Estimated by a model fitted to DFT

Cu2ZnGeS4(001) [I-42m] grown on InNbO4(110) [P2/c]; estimated r2SCAN+rVV10; work of separation: 0.68 J/m2
Ta2Se3(10-1) [P2_1/m] grown on Nb3Ge(100) [Pm-3n]; estimated r2SCAN+rVV10; work of separation: 1.91 J/m2